Surrogate-model predictions for real and hypothetical materials.

| Formula | Symmetry | System | Functional | Remark | Result |
|---|---|---|---|---|---|
| sodium lithium niobium oxide (Na2LiNbO4) | P2/c | (010) surface plane, from the bulk band edges | ML-HSE06 hybrid DFT | - | ionisation energy 6.46 eV |
| ZrPtIn2 intermetallic | Cmcm | - | ML-r2SCAN meta-GGA | - | shear modulus 39.0 GPa |
| I4/mmm In(101) on Cmcm HfGe2(010) | - | - | ML-r²SCAN+rVV10 | this method failed a lab check | work of separation 1.81 J m⁻² |
| hafnium tin molybdenum telluride (HfSnMoTe6) | C2/m | (110) surface plane | ML-r²SCAN+rVV10 | - | specific surface energy 0.27 J m⁻² |
| C10H6Cl4O2P2 | Pbca | (111) surface plane, from the bulk band edges | ML-r2SCAN meta-GGA | - | ionisation energy 6.45 eV |
| a-AlTaO4/InGaAs2 heterojunction | - | - | ML-r²SCAN with hybrid band edges | a learned potential made the glass; this method failed a lab check | conduction band offset (barrier for electrons) 2.54 eV |
| zirconium tin sulfide (ZrSn15S32) | R-3m | substitutional Lu impurity at the Zr site, in the growth that favours it most | ML-r²SCAN+rVV10 with HSE06 band edges | further charges may be stable | defect formation energy at mid-gap 0.85 eV |
| Ge21Sb67P12 glass | - | - | ML-HSE06 hybrid DFT | a learned potential made the glass | predicted band gap excluding tail states 1.24 eV |
| W(110)/N-terminated Ta2N(0001) interface | - | - | ML-r²SCAN+rVV10 | this method failed a lab check | work of separation 4.17 J m⁻² |
| TbCrO4 | I41/amd | - | ML-r2SCAN meta-GGA | - | B0 142 GPa |
| monolayer TiS3 supported on ZrC(100) | - | - | ML-r²SCAN+rVV10 | - | work of adhesion W_adh for rigid separation 0.69 J m⁻² |
| C10H11NO2S | P-1 | - | ML-r²SCAN+rVV10 | - | formation energy -0.16 eV/atom |
| Bi2MoO6 | C2/m | (110) surface, from the bulk band edges | ML-HSE06 hybrid DFT | - | ionisation energy 6.55 eV |
| Lu3CoPt2 intermetallic | Immm | neutral missing Pt atom, Pt-rich | ML-r2SCAN meta-GGA | - | E_f 3.07 eV |
| 73SnO2·12.4Ga2O3·14.6WO3 glass | - | - | ML-r²SCAN with HSE06's shift | a learned potential made the glass; this method failed a lab check | predicted Tauc optical gap 3.13 eV |
| Na2Ca2Se3 | C2/c | - | ML-r2SCAN meta-GGA | - | hole effective mass mh* 1.20 m_e |
| monolayer phosphorene on ZrTe2 | - | - | ML-r²SCAN+rVV10 with HSE06 band edges | this method failed a lab check | ΦBn 1.08 eV |
| GaSe(0001) [P63/mmc] on a SiSe2(010) [Ibam] substrate | - | - | ML-r²SCAN+rVV10 with HSE06 band edges | - | band offset VBM(film) − VBM(substrate) 0.86 eV |
| LiCl(100) [Fm-3m] on a Sr3BiN(100) [Pm-3m] substrate | - | - | ML-r²SCAN+rVV10 with HSE06 band edges | - | band offset VBM(film) − VBM(substrate) -5.01 eV |
| Zn2PdAl3 intermetallic | R-3m | - | ML-r2SCAN meta-GGA | - | shear modulus 40.6 GPa |
| AlNOSr | Cmce | - | ML-r²SCAN+rVV10 | - | B0 119 GPa |
| ErAu2In | P21/c | - | ML-r2SCAN meta-GGA | without LO-TO splitting | top zone-centre optical mode 147 cm-1 |
| a-HfO2 covered by crystalline Mo3AlC4 | - | - | ML-r2SCAN meta-GGA | a learned potential made the glass; this method failed a lab check | WF_eff 4.03 eV |
| CdMgTe (56.25% Cd)/CdTe (substrate: CdTe(001)) | - | - | ML-HSE06 + spin-orbit coupling | this method failed a lab check | band offset CBM(second layer) − CBM(first layer) -0.41 eV |